Surrogate-model predictions

With ML-r²SCAN, we obtain for Sb migration by the interstitial mechanism in Al2O3 (C2/m) (θ-phase, charge +3) a migration barrier of 1.4 eV.
Calculations on a vacancy–Ni defect pair (V_N–Ni_i) in hexagonal BN with estimated HSE06 (remark: shallow levels aren't counted) yield a transition level ε(0/1+) measured from the VBM of 2.73 eV.
With estimated HSE06, we obtain for an O-for-N substitution next to the vanadium interstitial in wurtzite AlN (remark: shallow levels aren't counted) a transition level ε(1-/0) measured from the VBM of 5.1 eV.
With estimated HSE06, we obtain for a Br–F defect pair (Br_O–F_O) in low quartz (SiO2) an Eb (energy cost of separating the pair) for EF = Ev + Eg/2 of -0.05 eV.
With ML-estimated r²SCAN, we obtain for diffusion of interstitial Ti in HfO2 (Pca21) (polar orthorhombic, neutral charge state) a migration barrier of 2.16 eV.
Calculations on a Hf–Be defect pair (Hf_Mo–Be_i) in 2H-MoS2 with ML-HSE06 yield an Eb (energy cost of separating the pair) for (Hf_Mo–Be_i)^{0} from Hf_Mo^{2-} + Be_i^{2+} of 2.02 eV.
With ML-predicted HSE06, we obtain for a Mn–O defect pair (Mn_Si–O_N) in β-Si3N4 an Eb (energy cost of separating the pair) for (Mn_Si–O_N)^{1-} from Mn_Si^{2-} + O_N^{1+} of 2.41 eV.
Calculations on diffusion of O-site As via O vacancies in Sc2O3 (Ia-3) (bixbyite, 1- charge state) with ML-predicted r²SCAN yield a migration barrier of 3.07 eV.
With ML-HSE06, we obtain for an Al–Li defect pair (Al_Ga–Li_i) in cubic GaAs an Eb (energy cost of separating the pair) for neutral pair from neutral constituents of -0.06 eV.
Calculations on a Cl–H defect pair (Cl_i–H_i) in cubic CeO2 with ML-predicted HSE06 yield an Eb (energy cost of separating the pair) for (Cl_i–H_i)^{2+} from Cl_i^{1+} + H_i^{1+} of 0.31 eV.
With estimated HSE06, we obtain for a Sb–Li defect pair (Sb_Ge–Li_i) in diamond-cubic Ge (remark: shallow levels aren't counted) a transition level ε(0/2+) measured from the VBM of 0.64 eV.
Calculations on a Cl–Y defect pair (Cl_N–Y_Ga) in wurtzite GaN (P63mc) with ML-estimated HSE06 yield an Eb (energy cost of separating the pair) for neutral pair from neutral constituents of 0.14 eV.
With ML-predicted r²SCAN, we obtain for Cr migration by the interstitial mechanism in ZrO2 (P21/c) (monoclinic, charge 0) a migration barrier of 2.39 eV.
Calculations on a F–Si defect pair (F_O–Si_Ti) in anatase TiO2 with ML-predicted HSE06 yield an Eb (energy cost of separating the pair) for Fermi level at the host's own trapped hole's level of -0.01 eV.
Calculations on C on Sn's site next to Si on Sn's site in rutile SnO2 (P42/mnm) with ML-estimated HSE06 yield an Eb (energy cost of separating the pair) for (C_Sn–Si_Sn)^{2+} from C_Sn^{1+} + Si_Sn^{1+} of 0.96 eV.
With ML-predicted HSE06, we obtain for an Ag-for-Si substitution next to the vanadium interstitial in zincblende SiGe (F-43m) (an ordered alloy) an Eb (energy cost of separating the pair) for (Ag_Si–vanadium_i)^{0} from Ag_Si^{1-} + vanadium_i^{1+} of 1.38 eV.
With estimated HSE06, we obtain for a Sc–Be defect pair (Sc_Zr–Be_i) in HfZrO4 (Pc) (an ordered alloy) an Eb (energy cost of separating the pair) for neutral pair from neutral constituents of 3.67 eV.
With estimated r²SCAN, we obtain for diffusion of Ga-site La via Ga vacancies in Ga2O3 (C2/m) (β-phase, 3- charge state) a migration barrier of 2.45 eV.
Calculations on a Li–Mn defect pair (Li_Ga–Mn_Ga) in cubic GaSb with surrogate HSE06 yield an Eb (energy cost of separating the pair) for (Li_Ga–Mn_Ga)^{0} from Li_Ga^{2-} + Mn_Ga^{0} + 2 h⁺ of 0.15 eV.
Calculations on a Ge–Na defect pair (Ge_Be–Na_i) in wurtzite BeO with ML-estimated HSE06 yield an Eb (energy cost of separating the pair) for n-type limit, EF = Ec of 1.77 eV.
Calculations on W on Si's site next to a vacancy of Si in diamond cubic Si (Fd-3m) with estimated HSE06 yield an Eb (energy cost of separating the pair) for (W_Si–V_Si)^{0} from W_Si^{1+} + V_Si^{1-} of 2.8 eV.
Calculations on a B–Zr defect pair (B_Mg–Zr_Mg) in periclase (MgO) with ML-HSE06 yield an Eb (energy cost of separating the pair) for neutral pair from neutral constituents of 1.56 eV.
Calculations on diffusion of interstitial Zr in CaF2 (Fm-3m) (fluorite-type, 2+ charge state) with surrogate r²SCAN yield a migration barrier of 2.37 eV.
With ML-estimated HSE06, we obtain for a Ni–Ni defect pair (Ni_i–Ni_i) in ZB InP (remark: shallow levels aren't counted) a transition level ε(0/1+) measured from the VBM of 0.41 eV.
With ML-predicted HSE06, we obtain for interstitial H next to interstitial Li in tetragonal SrTiO3 (I4/mcm) an Eb (energy cost of separating the pair) for EF = Ev + Eg/2 of -0.04 eV.
With ML-estimated HSE06, we obtain for diffusion of interstitial Ge in ZnSe (F-43m) (zinc-blende, neutral charge state) a migration barrier of 0.68 eV.
With ML-predicted HSE06, we obtain for a Cd–C defect pair (Cd_Ga–C_i) in cubic GaP (remark: shallow levels aren't counted) a transition level ε(0/1+) measured from the VBM of 0.48 eV.
With ML-HSE06, we obtain for Hf on In's site next to Li on In's site in bixbyite In2O3 (Ia-3) an Eb (energy cost of separating the pair) for (Hf_In–Li_In)^{2+} from Hf_In^{1+} + Li_In^{1+} of -0.07 eV.
Calculations on N migration by the vacancy mechanism in SiC (P63mc) (4H, on Si's site, paired with a vacancy of Si, charge +2) with ML-estimated r²SCAN yield a migration barrier of 6.65 eV.
With surrogate r²SCAN, we obtain for diffusion of interstitial N in YOF (R-3m) (rhombohedral, 1- charge state) a migration barrier of 1.39 eV.
Calculations on diffusion of interstitial Hf in ZnTe (F-43m) (zinc-blende, 3+ charge state) with surrogate HSE06 yield a migration barrier of 1.44 eV.
With estimated HSE06, we obtain for a Cd–Cr defect pair (Cd_La–Cr_i) in rhombohedral LaAlO3 (R-3c) an Eb (energy cost of separating the pair) for (Cd_La–Cr_i)^{1+} from Cd_La^{1-} + Cr_i^{2+} of 1.19 eV.